Crystal	Symmetry	Functional	Remark	Result
Li₃PO₄(110)–Pt(001) interface	-	ML-r2SCAN+rVV10 with HSE06 band edges	-	electron barrier 5.2 eV
Na₃PuO₆	P2₁/c, No. 14	ML-r2SCAN meta-GGA	-	formation energy -2.1 eV/atom
CoI₂	P-6m2, No. 187	ML-r2SCAN+U+rVV10 and HSE06	-	static dielectric constant 8
amorphous Al₄₂S₂₀Sb₁₇Se₂₁	-	ML-r2SCAN meta-GGA	a learned potential made the glass	static dielectric constant 13